# Predictions of a model fitted to DFT

With ML-r2SCAN+rVV10, we obtain for amorphous Al11P12S38Te39 (remark: a learned potential made the glass) a gravimetric density of 3.9 g cm⁻³. With ML-r2SCAN+rVV10, we obtain for amorphous In79Sn16Ga5 oxide (remark: a learned potential made the glass) a gravimetric density of 6.8 g cm⁻³. Calculations on glassy Hf₃₂.₂La₁.₃O₆₆.₄ with ML-r2SCAN+rVV10 (remark: a learned potential made the glass) yield a gravimetric density of 9.4 g cm⁻³. Calculations on glassy Bi₂₁.₈Te₁₅.₂O₆₃ with ML-r2SCAN+rVV10 (remark: a learned potential made the glass) yield a gravimetric density of 7.3 g cm⁻³. Calculations on glassy Al₂₉.₁Pb₁₃.₇O₅₇.₃ with ML-r2SCAN+rVV10 (remark: a learned potential made the glass) yield a gravimetric density of 5.2 g cm⁻³. With ML-r2SCAN+rVV10, we obtain for glassy Hf₂₀.₂Al₁₅.₂Zr₃.₅O₄₂.₈N₁₈.₃ (remark: a learned potential made the glass) a gravimetric density of 7.3 g cm⁻³. With ML-r2SCAN+rVV10, we obtain for amorphous Ti52Ag26Zn15Sn7 oxide (remark: a learned potential made the glass) a gravimetric density of 5.4 g cm⁻³. Calculations on glassy Ti₂₀.₃Al₉.₄Mg₇.₉O₆₂.₅ with ML-r2SCAN+rVV10 (remark: a learned potential made the glass) yield a gravimetric density of 3.6 g cm⁻³. With ML-r2SCAN+rVV10, we obtain for glassy SbTeSe (atomic ratio Sb:Te:Se = 52:17:31) (remark: a learned potential made the glass) a gravimetric density of 5.7 g cm⁻³. Calculations on glassy Si₁₃.₉In₈Zr₆.₉Hf₅.₉O₆₅.₃ with ML-r2SCAN+rVV10 (remark: a learned potential made the glass) yield a gravimetric density of 5.1 g cm⁻³. Calculations on glassy Si₂₇.₅Al₃.₇Nb₂.₃O₆₆.₄ with ML-r2SCAN+rVV10 (remark: a learned potential made the glass) yield a gravimetric density of 2.4 g cm⁻³. Calculations on glassy Al₂₃.₃Si₁₃.₆B₁.₉O₅₃.₉N₇.₃ with ML-r2SCAN+rVV10 (remark: a learned potential made the glass) yield a gravimetric density of 2.8 g cm⁻³. With ML-r2SCAN+rVV10, we obtain for glassy Hf₁₆.₁Ta₁₃.₂Ba₂.₉O₆₇.₉ (remark: a learned potential made the glass) a gravimetric density of 8.3 g cm⁻³. Calculations on glassy SbTeS (atomic ratio Sb:Te:S = 21:65:14) with ML-r2SCAN+rVV10 (remark: a learned potential made the glass) yield a gravimetric density of 5.5 g cm⁻³. With ML-r2SCAN+rVV10, we obtain for glassy Ta₂₆.₇Pb₃.₃O₇₀ (remark: a learned potential made the glass) a gravimetric density of 7.6 g cm⁻³. Calculations on glassy Zr₃₀.₇Al₁₁.₄O₁₆.₈N₄₁.₁ with ML-r2SCAN+rVV10 (remark: a learned potential made the glass) yield a gravimetric density of 5.1 g cm⁻³. With ML-r2SCAN+rVV10, we obtain for glassy AsTeSe (atomic ratio As:Te:Se = 17:51:32) (remark: a learned potential made the glass) a gravimetric density of 5.2 g cm⁻³. With ML-r2SCAN+rVV10, we obtain for glassy GaSiSeS (atomic ratio Ga:Si:Se:S = 28:20:25:27) (remark: a learned potential made the glass) a gravimetric density of 3.6 g cm⁻³. With ML-r2SCAN+rVV10, we obtain for glassy Si₂₀.₂Al₁₅.₁Ca₃.₅O₅₀.₈N₁₀.₄ (remark: a learned potential made the glass) a gravimetric density of 2.8 g cm⁻³. Calculations on amorphous Al91Si9 oxynitride with 39% N with ML-r2SCAN+rVV10 (remark: a learned potential made the glass) yield a gravimetric density of 3.1 g cm⁻³. With ML-r2SCAN+rVV10, we obtain for amorphous Ta47Zr19Al18Nb16 oxide (remark: a learned potential made the glass) a gravimetric density of 6.1 g cm⁻³. With ML-r2SCAN+rVV10, we obtain for amorphous Ta55Si38Ti7 oxide (remark: a learned potential made the glass) a gravimetric density of 5.3 g cm⁻³. Calculations on amorphous Mg82Ga18 oxide with ML-r2SCAN+rVV10 (remark: a learned potential made the glass) yield a gravimetric density of 3.4 g cm⁻³. With ML-r2SCAN+rVV10, we obtain for glassy Al₁₇.₈Zr₁₃.₃K₁₀.₄O₅₈.₅ (remark: a learned potential made the glass) a gravimetric density of 3.6 g cm⁻³. With ML-r2SCAN+rVV10, we obtain for glassy Si₂₄.₆B₉.₄La₇O₂₈.₉N₃₀ (remark: a learned potential made the glass) a gravimetric density of 3.4 g cm⁻³. Calculations on amorphous Sn79Si11Co10 oxide with ML-r2SCAN+rVV10 (remark: a learned potential made the glass) yield a gravimetric density of 6.0 g cm⁻³. With ML-r2SCAN+rVV10, we obtain for glassy SiSeS (atomic ratio Si:Se:S = 16:47:37) (remark: a learned potential made the glass) a gravimetric density of 3.0 g cm⁻³. Calculations on glassy Hf₃₀.₆Ba₄.₂O₆₅.₃ with ML-r2SCAN+rVV10 (remark: a learned potential made the glass) yield a gravimetric density of 8.8 g cm⁻³. Calculations on amorphous Ta71Al23Sc6 oxide with ML-r2SCAN+rVV10 (remark: a learned potential made the glass) yield a gravimetric density of 6.7 g cm⁻³. Calculations on amorphous Nb45Ti38Si17 oxide with ML-r2SCAN+rVV10 (remark: a learned potential made the glass) yield a gravimetric density of 3.8 g cm⁻³. Calculations on glassy Si₁₆B₁₂.₇Al₁₂.₃O₃₇.₇N₂₁.₂ with ML-r2SCAN+rVV10 (remark: a learned potential made the glass) yield a gravimetric density of 2.6 g cm⁻³. Calculations on glassy GaTeS (atomic ratio Ga:Te:S = 4:79:17) with ML-r2SCAN+rVV10 (remark: a learned potential made the glass) yield a gravimetric density of 5.3 g cm⁻³.